Surrogate-model predictions

Formula; Method; Work of interfacial separation [J/m2]
hexagonal Sr (0001)/hexagonal La (0001) junction; ML-predicted r²SCAN+rVV10; 1.2
Pnma SrHfO3(010) on Fm-3m GeTe(100); ML-predicted r²SCAN+rVV10; 1